Rough figures, taken from calculations and perturbed at random

Within approximate hybrid DFT (HSE06), Zr migration by the interstitial mechanism in HfO2 (space group Pca21) (polar orthorhombic, charge +4) (remark: r2SCAN's barrier changed by +0.48 eV from the smaller supercell to the larger, so it may not be converged in the cell's size) is found to have a migration barrier along [0 0 1] of 2.84 eV.